Rough figures, taken from calculations and perturbed at random

With approximate HSE06, we obtain for the first-neighbour pair formed by the Si_In substitutional defect and one Ge atom in place of a host In atom in c-In2O3 a binding energy (positive if they attract) (Ge_In(+1) + Si_In(+1) → Ge_In–Si_In(+2)) of -0.14 eV.
Calculations on Mg on Zr's site next to N on O's site in monoclinic ZrO2 with approximate HSE06 yield a charge transition level (+3/+2) below the conduction band minimum of 3.79 eV.
With approximate HSE06, we obtain for one O atom in place of a host C atom adjacent to As on the Si sublattice in 4H-SiC a ε(+3/+2) referenced to the valence band edge of 0.19 eV.
With approximate HSE06, we obtain for the 1NN complex of an extra H atom between lattice sites with a single B atom replacing Si in Si-I a binding energy (positive if they attract) (Fermi level at the valence band's top) of 0.8 eV.
Calculations on F substituting for O with an extra H atom between lattice sites as its nearest neighbour in theta-Al2O3 with approximate HSE06 yield a pair binding energy (F_O(+1) + H_i(+1) → F_O–H_i(+2)) of -0.67 eV.
Calculations on the P_Se-V_Se pair in 2H-WSe2 with approximate HSE06 yield a pair binding energy at total charge -1 of -0.18 eV.
With approximate HSE06, we obtain for Zr_Sc–V_Sc pair carrying total charge -2 in Sc2O3 [Ia-3] (bixbyite) a migration energy (in all three dimensions) of 3.02 eV.
Calculations on the Fe_Ga-S_O complex in β-Ga2O3 with approximate HSE06 (remark: Fe_Ga–S_O(+5) may not be converged; the host may rearrange around Fe_Ga–S_O(+5); S_O(+4) may not be converged; the host may rearrange around S_O(+4)) yield a binding energy (positive if they attract) (Fe_Ga(+1) + S_O(+4) → Fe_Ga–S_O(+5)) of 0.43 eV.
With approximate r2SCAN, we obtain for the -2 state of N substituting Ge and migrating via a Ge vacancy in germanium (unpaired electrons: 1) (remark: The search reached its limit of time before it had tried every likely hop, so a lower path is likelier than usual; r2SCAN's barrier changed by +0.30 eV from the smaller supercell to the larger, so it may not be converged in the cell's size; At the lowest form or the saddle a carrier is only weakly bound, and spreads over much of the supercell) a migration barrier (in all three dimensions) of 2.25 eV.
Calculations on Cr in interstitial configuration, q = 0 in C [Fd-3m] (diamond-cubic) with approximate HSE06 (remark: At the highest saddle the closed shell isn't the lowest electronic state) yield a migration enthalpy (in all three dimensions) of 2.96 eV.
With approximate HSE06, we obtain for Sn occupying one Hf site and an interstitial O atom side by side in monoclinic HfO2 [P21/c] (remark: the host may rearrange around Sn_Hf–O_i(-4)) a transition level above valence band (-2/-4) of 4.55 eV.
With approximate HSE06, we obtain for a complex of aluminum replacing a zirconium atom and a H_i interstitial in HfZrO4 [Pc] (an ordered alloy) a transition level below conduction band (+1/0) of 4.88 eV.
With approximate HSE06, we obtain for the V_Al-H_i complex in zinc-blende AlAs (remark: v_Al–H_i can rearrange into a lower defect; v_Al can rearrange into a lower defect) a binding energy with pair and constituents neutral of 2.63 eV.
Calculations on a hydrogen atom at an interstitial site beside boron substituting for silicon in beta-Si3N4 with approximate HSE06 yield a binding energy associated with B_Si(-1) + H_i(+1) → B_Si–H_i(0) of 1.04 eV.
With approximate HSE06, we obtain for F at a site normally held by O adjacent to Li at a site normally held by Zn in InGaZnO4 [P2/m] (an ordered alloy) a pair binding energy at total charge +2 of -0.13 eV.
Calculations on the H interstitial directly beside a single Si atom replacing Ga in zinc-blende GaAs with approximate HSE06 yield an energy gain upon Si_Ga(+1) + H_i(+1) → Si_Ga–H_i(+2) of -0.02 eV.
Calculations on Ga on the Si site beside As at a Si site in alpha-quartz SiO2 [P3221] with approximate HSE06 yield a neutral-state association energy of 4.54 eV.
With approximate HSE06, we obtain for the Si_B-V_N pair in hexagonal BN a pair binding energy (Si_B(+1) + v_N(+1) → Si_B–v_N(+2)) of 0.47 eV.
With approximate r2SCAN, we obtain for interstitial Fe in charge state +2 in AlN [P63mc] (wurtzite) (remark: At the highest saddle the closed shell isn't the lowest electronic state; If the spin changes on the way, to 4 unpaired electrons, the barrier in r2SCAN could be as low as 1.30 eV; In HSE06 the form with 4 unpaired electrons is 0.10 eV lower, and its own barrier is 1.11 eV; If the spin changes on the way, to 2 unpaired electrons, the barrier in r2SCAN in the smaller cell could be as low as 1.97 eV) a diffusion barrier (within the (0 0 1) plane) of 3.84 eV.
With approximate HSE06, we obtain for the +1 state of interstitial Cl in LiTaO3 (rhombohedral) a migration barrier (in all three dimensions) of 1.26 eV.
With approximate HSE06, we obtain for the 1NN complex of an extra H atom between lattice sites with the Y vacancy in cubic Y2O3 [Ia-3] (remark: the host may rearrange around v_Y–H_i(+1)) a ε(+1/-2) − E_V of 1.54 eV.
Calculations on a complex of Al at a Ga site and the N vacancy in alpha-GaN with approximate HSE06 yield a binding energy associated with Al_Ga(0) + v_N(+3) → Al_Ga–v_N(+3) of -0.4 eV.